Surrogate-model predictions for materials that may not exist (not simulated directly)

compound  space group  system  theory  remark  result
amorphous lanthanum oxynitride (LaO0.614N0.59)  -  -  ML-r2SCAN with HSE06's shift  a learned potential made the glass; this method failed a lab check  estimated optical gap E_opt from Tauc extrapolation 2.6 eV
1L-α-In2Se3 (octahedral In down) on an IrTe2 electrode  -  -  ML-r2SCAN+rVV10  -  W_ad (unrelaxed) 0.3 J m-2
Cs2BeO2  P21/c  Be migration by the vacancy mechanism, charge: 2, path: the easiest  ML-HSE06 on a learned potential's paths  -  migration energy ΔE_m 1.2 eV
Ag(Hf) alloy at 650 K  -  -  ML-r²SCAN  -  Gibbs energy of GB segregation -0.1 eV
junction between ZnTe and InAs0.75P0.25 on a (001) InP0.875Sb0.125 substrate  -  -  ML-HSE06 with spin–orbit coupling  this method failed a lab check  ΔE_c (second layer relative to the first layer) -1.5 eV
Sr4Sn4O11 (strontium tin oxide)  P1  Li interstitial  an ML model of the study of a defect (r2SCAN, against HSE06's band edges)  further charges may be stable  mid-gap defect formation energy in the most favourable chemical-potential limit 1.7 eV
KHoF4 (potassium holmium fluoride)  Pnma  evaluated at temperature T = 300 K  ML-r²SCAN  -  κ_L (isotopically pure) 2.5 W/mK
Nb3Sb2S6  P63/mcm  -  ML-r²SCAN  -  formation energy -1.0 eV atom⁻¹